| Formula | Functional | Remark | Result |
|---|---|---|---|
| ScAs contact on BP(001) | ML-r2SCAN meta-GGA | - | energy per unit interface area 1.36 J/m² |
| PtTe/1L MoTe2 junction | ML-r2SCAN+rVV10 with HSE06 band edges | this method failed a lab check | n-type barrier height 0.96 eV |
| 4M-YSeF | ML-r2SCAN meta-GGA | - | modulus of rigidity (G) 30.0 GPa |
| BiS2 in bilayer form | ML-r2SCAN+rVV10 | this method failed a lab check | separation energy per unit area 0.374 J/m² |